Estimates, from a fitted model

Columns: ML-estimated volume per atom [Å³ per atom]; ML-estimated shear modulus [GPa]; ML-estimated Debye temperature θ_D [K]; ML-estimated thermal conductivity λ [W/(m K)]; ML-estimated enthalpy of formation ΔH_f [eV per atom]
CuAl3P1.84V0.16Se2 | 21, 33, 343, 4.0, -0.76
Ga5H5INCl | 18.6, 9, 195, 1.8, -0.40
LiSm2MoO6 | 12.0, 57, 421, 2.1, -3.01
Ta2Pd3 | 15.7, 78, 300, 28, -0.38
CsGd3F10 | 15.5, 31, 291, 2.0, -4.20
EuMg3Fe4O12 | 10.1, 90, 598, 5.1, -2.26
LiTmHgSe3 | 24, 19, 184, 0.8, -1.30
CdAg4I6 | 34, 5.9, 99.2, 0.22, -0.42